Q: What does ML-r²SCAN shifted to the HSE06 gap give for tetragonal K2GeW3O12 (P-4m2)?
A: The ideal PCE at 0.5 μm absorber thickness (direct transitions only) is 0.1 %.